Estimated by a model fitted to DFT

{"compound": "I41/amd Mo2N(001) on P4/mmm TiAl(001)", "method": "surrogate r2SCAN+rVV10", "W_sep [J/m2]": 4.4}
{"compound": "body-centered cubic tungsten(100) on a germanium(100) substrate", "method": "surrogate r2SCAN+rVV10", "remark": "this method failed a lab check: work of separation", "W_sep [J/m2]": 3.6}
{"compound": "body-centered cubic tungsten(100) on an iron(II) fluoride (001) substrate", "method": "surrogate r2SCAN+rVV10", "remark": "this method failed a lab check: work of separation", "W_sep [J/m2]": 2.6}
{"compound": "Zr3Si(100) on a Sr3Ti2O7(001) substrate", "method": "surrogate r2SCAN+rVV10", "remark": "this method failed a lab check: work of separation", "W_sep [J/m2]": 2.1}
{"compound": "Pm-3m Mg3NF3(100) on P21/c NdSe2(100)", "method": "surrogate r2SCAN+rVV10", "W_sep [J/m2]": 0.9}
{"compound": "tetragonal barium titanate (100) on a MgAl2C2(0001) substrate", "method": "surrogate r2SCAN+rVV10", "W_sep [J/m2]": 2.2}
{"compound": "palladium(111) on a titanium nickel tin (110) substrate", "method": "surrogate r2SCAN+rVV10", "remark": "this method failed a lab check: work of separation", "W_sep [J/m2]": 4.2}
{"compound": "hexagonal cobalt(0001) on a bismuth trifluoride (010) substrate", "method": "surrogate r2SCAN+rVV10", "remark": "this method failed a lab check: work of separation", "W_sep [J/m2]": 0.7}
{"compound": "BaNbO3(110) on a bismuth indate (010) substrate", "method": "surrogate r2SCAN+rVV10", "remark": "this method failed a lab check: work of separation", "W_sep [J/m2]": 2.6}
{"compound": "CoPt(101) on a Sr2ZnN2(001) substrate", "method": "surrogate r2SCAN+rVV10", "remark": "this method failed a lab check: work of separation", "W_sep [J/m2]": 1.2}
{"compound": "F-43m BN(110) on F-43m AlSb(110)", "method": "surrogate r2SCAN+rVV10", "W_sep [J/m2]": 0.5}
{"compound": "BaAg2(011) on a TaNi3(010) substrate", "method": "surrogate r2SCAN+rVV10", "W_sep [J/m2]": 2.5}